ML estimates for materials that may not exist (not simulated directly).

At the ML-r²SCAN with HSE06's shift level, a-Nb0.65Ta0.17Hf0.09Zn0.09O2.32 (remark: a learned potential made the glass; this method failed a lab check) shows an estimated Tauc gap of 4.2 eV.
According to ML-r²SCAN with HSE06's shift, a-Lu0.37Ge0.22Si0.2B0.21O1.71 (remark: a learned potential made the glass; this method failed a lab check) has an estimated Tauc gap of 5.4 eV.
According to ML-r²SCAN with HSE06's shift, a-La0.47Nb0.27Hf0.26O1.9 (remark: a learned potential made the glass; this method failed a lab check) has an estimated Tauc gap of 4.7 eV.
At the ML-r²SCAN with HSE06's shift level, amorphous Pd55Ga45 oxide (remark: a learned potential made the glass; this method failed a lab check) shows an estimated Tauc gap of 3.3 eV.
At the ML-r²SCAN with HSE06's shift level, amorphous Zr48Ga34P9Co9 oxide (remark: a learned potential made the glass; this method failed a lab check) shows an estimated Tauc gap of 4.9 eV.
According to ML-r²SCAN with HSE06's shift, a-Ti0.72Nb0.16Bi0.12O2.02 (remark: a learned potential made the glass; this method failed a lab check) has an estimated Tauc gap of 3.9 eV.
At the ML-r²SCAN with HSE06's shift level, amorphous aluminum silicon strontium hafnium oxynitride (Al0.41Si0.25Sr0.24Hf0.1O1.15N0.27) (remark: a learned potential made the glass; this method failed a lab check) shows an estimated Tauc gap of 4.8 eV.
According to ML-r²SCAN with HSE06's shift, a-In0.79W0.13Zn0.08Ox (remark: a learned potential made the glass; this method failed a lab check) has an estimated Tauc gap of 2.9 eV.
At the ML-r²SCAN with HSE06's shift level, amorphous Si21Se73Zr6 (remark: a learned potential made the glass; this method failed a lab check) shows an estimated Tauc gap of 1.9 eV.
According to ML-r²SCAN with HSE06's shift, amorphous Si62Y14B13Al11 oxynitride with 25% N (remark: a learned potential made the glass; this method failed a lab check) has an estimated Tauc gap of 5.3 eV.
According to ML-r²SCAN with HSE06's shift, amorphous Al77Mg23 oxide (remark: a learned potential made the glass; this method failed a lab check) has an estimated Tauc gap of 5.2 eV.
At the ML-r²SCAN with HSE06's shift level, a-Ge0.51Si0.22S0.17As0.1 (remark: a learned potential made the glass; this method failed a lab check) shows an estimated Tauc gap of 0.8 eV.
At the ML-r²SCAN with HSE06's shift level, amorphous Zn oxynitride with 9% N (remark: a learned potential made the glass; this method failed a lab check) shows an estimated Tauc gap of 2.0 eV.
At the ML-r²SCAN with HSE06's shift level, a-Te0.54P0.26Se0.2 (remark: a learned potential made the glass; this method failed a lab check) shows an estimated Tauc gap of 0.7 eV.
According to ML-r²SCAN with HSE06's shift, a-Al0.76Hf0.13Ti0.11Ox (remark: a learned potential made the glass; this method failed a lab check) has an estimated Tauc gap of 4.4 eV.
According to ML-r²SCAN with HSE06's shift, a-Li0.57Se0.32Si0.11 (remark: a learned potential made the glass; this method failed a lab check) has an estimated Tauc gap of 3.0 eV.